Rough figures, taken from calculations and perturbed at random.

Next is a silicon-on-nitrogen antisite next to an oxygen dopant on a nitrogen site in beta-Si3N4 (No. 176) (remark: the host may rearrange around O_N(0)), where approximate HSE06 puts the binding energy E_b (neutral defects, positive = bound) at 2.0 eV.
Method: approximate HSE06; property: binding energy E_b (neutral defects, positive = bound); structure: a carbon dopant on an arsenic site next to a beryllium dopant on a gallium site in CuAu-I ordered In0.5Ga0.5As (atomically ordered alloy); value: -0.7 eV.
The binding energy E_b (neutral defects, positive = bound) obtained with approximate HSE06 for a tellurium divacancy in sphalerite-type CdTe is 0.8 eV.
As for a fluorine interstitial next to an yttrium dopant on a zirconium site in baddeleyite (ZrO2) (remark: Y_Zr–F_i(0) can rearrange into a lower defect; the host may rearrange around Y_Zr–F_i(0); Y_Zr–F_i can rearrange into a lower defect; the host may rearrange around F_i(0); F_i can rearrange into a lower defect), the binding energy E_b (neutral defects, positive = bound) with approximate HSE06 comes out at about 1.76 eV.
According to approximate HSE06, the binding energy E_b (neutral defects, positive = bound) for a tin dopant on a hafnium site next to a tin dopant on a hafnium site in baddeleyite-type HfO2 equals about 0.5 eV.
Turning to As on Ga's site next to Sn on Ga's site in zinc-blende GaAs (F-43m), the approximate HSE06 binding energy E_b (neutral defects, positive = bound) amounts to 0.3 eV.
In the case of a zinc dopant on a gallium site next to an aluminum dopant on a gallium site in β-Ga2O3, the binding energy E_b (neutral defects, positive = bound) from approximate HSE06 is about 0.5 eV.
Entry for a vacancy of Te next to interstitial H in zinc-blende CdTe (F-43m): approximate HSE06 binding energy E_b (neutral defects, positive = bound) = about 1.47 eV.
Note that the approximate HSE06 binding energy E_b (neutral defects, positive = bound) for a phosphorus vacancy next to a carbon dopant on a phosphorus site in ZB InP is 1.8 eV.
This section concerns a substitutional indium impurity next to a substitutional bismuth impurity in Si-I, whose binding energy E_b (neutral defects, positive = bound) in approximate HSE06 is about 1.52 eV.
The approximate HSE06 binding energy E_b (neutral defects, positive = bound) for Si on Al's site next to Ti on Al's site in α-Al2O3 (R-3c) is 1.91 eV.
The table lists the approximate HSE06 binding energy E_b (neutral defects, positive = bound) for a gallium dopant on a silicon site next to a fluorine dopant on a carbon site in 4H-SiC (No. 186) as about 3.67 eV.
